Learned estimates of DFT results for possibly hypothetical materials (not calculations)

monolayer MoSe2 on Pb(110) was studied in ML-r2SCAN+rVV10 with HSE06 band edges (remark: this method failed a lab check), where its n-type Schottky barrier height equals 0.45 eV.
Within ML-DFT (r2SCAN), amorphous SiO2/HfO2 with an oxide layer of Zr (remark: a learned potential made the glass; this method failed a lab check; the HfO2 is largely crystalline) is found to have a threshold voltage shift of -0.091 V.
orthorhombic La3Mg (Imm2) was studied in ML-DFT (r2SCAN), where its B_0 equals 27.2 GPa.
Within ML-r2SCAN+rVV10, GeVS2 (P3m1) is found to have a formation energy per atom of -0.70 eV atom⁻¹.
Within ML-r2SCAN+rVV10, a single silicon impurity atom in rhombohedral Sn (R-3m) is found to have a ΔH_sol (elemental solute reference) of 0.93 eV.
Within ML-HSE06 + SOC, a Zn0.125Mg0.875S0.75Te0.25/GaAs0.0625Sb0.9375 heterostructure (substrate: InP(001)) (remark: this method failed a lab check) is found to have a valence band offset ΔE_v (positive if lower in GaAs0.0625Sb0.9375) of -2.02 eV.
EuMg3Hg2 (P6/mmm) was studied in ML-DFT (r2SCAN), where its G equals 25.1 GPa.
LiCl(100) on top of Ba2ZnAs2(010) was studied in ML-r2SCAN+rVV10 (remark: this method failed a lab check), where its ideal work of separation (W_sep) equals 0.43 J m-2.
Within ML-DFT (r2SCAN), melt-quenched amorphous Si0.45Ta0.43Sc0.12O2.155 (remark: a learned potential made the glass) is found to have a predicted electronic gap counting tail states of 3.92 eV.
Within ML-r2SCAN+D4, orthorhombic CuHgIS (100) (Pna2_1) is found to have a specific surface energy of 0.26 J m-2.
Within ML-r2SCAN+rVV10 with HSE06 band edges, OsAl2(001) contacted by InTe(110) (remark: this method failed a lab check) is found to have an n-type Schottky barrier height of 0.45 eV.
rhombohedral C6HF3N4 (R32) was studied in ML-r2SCAN+rVV10, where its formation energy per atom equals -0.27 eV atom⁻¹.